- TaV2Sn4C2 in I4/mmm, (001) facet: ML-r2SCAN meta-GGA surface energy per unit area 0.35 J/m2
- interface of β-AlIn0.25Ga0.75O3 with β-Al0.5In0.5GaO3 on β-Al0.75Ga1.25O3(010): an ML model of a dielectric-dependent hybrid with spin–orbit coupling (remark: this method failed a lab check) valence band discontinuity ΔE_v (positive if higher in β-AlIn0.25Ga0.75O3) -0.32 eV
- Rb4Si5O12 in Pmma: ML-HSE06 hybrid DFT estimated energy band gap 5.96 eV
- a-In0.6Si0.27Sn0.09Zn0.04O1.66: ML-r²SCAN+rVV10 (remark: a learned potential made the glass) material density 5.61 g/cm3
- a-Ge0.06Sb0.38Te0.41Se0.15: ML-r²SCAN+rVV10 (remark: a learned potential made the glass) material density 5.66 g/cm3
- K4La2UGe4O16 in P-1: ML-r2SCAN meta-GGA estimated energy band gap 2.56 eV
- ordered Mn4BiAs1.5P0.5 in Pbam: ML-r2SCAN meta-GGA estimated energy band gap 0.00 eV
- LuIr2(110) [Fd-3m] deposited on SrO(100) [Fm-3m]: ML-r²SCAN+rVV10 (remark: this method failed a lab check) interfacial work of separation 1.63 J/m2
- In2SiSe in I-42d: ML-r²SCAN and r²SCAN+rVV10 ε_s 15.1
- a-Al0.92Ti0.05Si0.03O1.54: ML-r²SCAN+rVV10 (remark: a learned potential made the glass) material density 3.20 g/cm3
- Ba2CuGa3 in Pmm2, (110) facet: ML-r2SCAN meta-GGA surface energy per unit area 0.65 J/m2
- Ga3Hg2Ge2BAs8 in I-42m, (001) facet: ML-RPBE energy of hydrogen adsorption with the revised Perdew–Burke–Ernzerhof (RPBE) functional 0.27 eV
- NaAlSi5 in Cmc21: ML-LAK E_f 0.01 eV atom⁻¹
- FrY3As5 in P21/c: ML-r²SCAN+rVV10 bulk modulus K 48.6 GPa
- ordered CdIn0.25Ga1.75Te4 in P1: ML-r2SCAN meta-GGA E_f -0.46 eV atom⁻¹
- Mg6Nb2O11 in P1: ML-r2SCAN meta-GGA (remark: without LO-TO splitting) highest Γ-point phonon frequency 806 cm⁻¹
- CsTlTe in Pnma, F on Te's site, in the growth that favours it most: ML-r²SCAN+rVV10 with HSE06 band edges (remark: further charges may be stable) defect formation enthalpy with the Fermi energy at midgap 1.17 eV
- Rb2TeO3 in P63/mmc: ML-r2SCAN meta-GGA hole effective mass m_p* 4.1 m0
- single-layer MoS2/TiS2: ML-r²SCAN+rVV10 with HSE06 band edges (remark: this method failed a lab check) n-type barrier height 1.61 eV
- Sc3Ti3BeN5 in P63/mmc: ML-r2SCAN meta-GGA electrical resistivity at 300 K 47 μΩ·cm
- AuVS4 in P312: ML-r²SCAN+rVV10 hole effective mass m_p* 1.35 m0
- BaEr2NiO5 in Immm: ML-r²SCAN+U (remark: 4f levels left out) estimated energy band gap 2.70 eV
- K3BaMgPN4 in P21/m, (001) facet: ML-r2SCAN meta-GGA surface energy per unit area 0.33 J/m2
- Ca2Ta7Ga9Mo5Pd3 in C2/c: ML-r2SCAN meta-GGA rigidity modulus 75 GPa
- Ni(001)–In2O3(110) (bixbyite type) interface: ML-r²SCAN+rVV10 with HSE06 band edges n-type barrier height -0.17 eV
- NaLiCN2 in P4/nmm, temperature: 300: ML-r2SCAN meta-GGA isotropic average of the lattice thermal conductivity tensor at 300 K without isotopic disorder (phonon Boltzmann equation, r2SCAN meta-GGA) 4.6 W/m·K
- AgCdInSe3 in Cm, Sr_Ag defect, in the growth that favours it most: ML-r²SCAN+rVV10 with HSE06 band edges (remark: further charges may be stable) defect formation enthalpy with the Fermi energy at midgap 1.21 eV
- Ba8InPt4 in Cm: ML-r2SCAN meta-GGA E_f -0.66 eV atom⁻¹
- Cu(111)–Co2Si-structured Ni2Si(101) interface: ML-r²SCAN+rVV10 (remark: this method failed a lab check) interfacial work of separation 3.46 J/m2
- Os(0001) on MgO(110) (rock salt structure): ML-r²SCAN+rVV10 with HSE06 band edges n-type barrier height 3.18 eV
- Ta(110)–paratellurite-structured TeO2(101) interface: ML-r²SCAN+rVV10 with HSE06 band edges n-type barrier height 1.67 eV
- ThO2(110) [Fm-3m] deposited on NaTmS2(10-14) [R-3m], coincidence cell 2: ML-r²SCAN+rVV10 (remark: this method failed a lab check) interfacial work of separation 1.23 J/m2